Machine-learned estimates follow: all values approximate what the named method would give, and none is a calculation or measurement. Some random noise has been added.

Within the ML-estimated HSE06 approximation, the complex binding energy (sum of the two neutral formation energies minus that of the neutral pair) for Li substituting for Ge and a single Ru interstitial side by side in SiGe, ordered as zinc blende (the real alloy is random) takes the value about 2.5 eV.
Evaluating the binding energy (cost of moving the two defects far apart, all species neutral) for the 1NN complex of H at a site normally held by Ge with one Pd atom in an interstitial position in germanium with ML-estimated HSE06 gives 2.4 eV.
Note on Pt on the Ge sublattice immediately neighbouring Mg occupying one Ge site in SiGe (F-43m): pair binding energy (neutral charge states, negative if unbound) with ML-estimated HSE06 is about 0.5 eV.
For interstitial W trapped by a cluster of four In substituted next to a vacancy in Ge (Fd-3m), the ML-estimated HSE06 attachment energy (one extra neutral interstitial joining a neutral cluster, positive if bound) is 1.9 eV.
For a substitutional Se atom with B on the Ge sublattice as its nearest neighbour in germanium, we find the ML-estimated HSE06 defect-pair binding energy (all species neutral, positive for attraction) to be 1.00 eV.
Result for the complex formed when interstitial Li joins a vacancy decorated with one Al on adjacent substitutional sites in Ge (Fd-3m), ML-estimated HSE06 level, capture energy (drop in energy on adding one neutral interstitial to the neutral cluster): about 1.3 eV.
Our ML-estimated HSE06 estimate of the stepwise interstitial binding energy for a single Ta interstitial attached to the N3V complex in Si (Fd-3m) (remark: all defects neutral) is 1.4 eV.
Note that the ML-estimated HSE06 neutral-pair binding energy for the first-neighbour pair formed by a single Sn atom replacing Si and Al at a site normally held by Ge in SiGe, ordered as zinc blende (the real alloy is random) is 0.2 eV.
